Ga3Ni3O4S9V3 (P-1, #2) by ML-r²SCAN+U => estimated E_gap 0.2 eV
Tb8Y3FeO20 (P1) by ML-r²SCAN+U+rVV10 (remark: 4f levels left out) => estimated E_gap 1.3 eV
Al2As4GeZn (I-42m, #121) by ML-r²SCAN => estimated E_gap 1.2 eV
AlCaSn (Pnma, #62) by ML-r²SCAN => estimated E_gap 0.0 eV
Tl2TeI4Cl2 (C2/m) by ML-r²SCAN+rVV10 => estimated E_gap 1.7 eV
CrPd14Sc (P4/mmm, #123) by ML-r²SCAN => estimated E_gap 0.0 eV
GaS4Ti (P3, #143) by ML-r²SCAN+rVV10 => estimated E_gap 0.2 eV
Ge3WN4 (P-1) by ML-r²SCAN+rVV10 => estimated E_gap 0.0 eV
GaMg4Tb5 (P4/mmm, #123) by ML-r²SCAN (remark: 4f levels left out) => estimated E_gap 0.0 eV
AgBP3 (F-43m, #216) by ML-r²SCANh => estimated E_gap 0.1 eV
CdInSbSe (R3m, #160) by ML-r²SCAN+rVV10 => estimated E_gap 0.2 eV
CaHfO6Y2 (R3, #146) by ML-r²SCAN => estimated E_gap 5.3 eV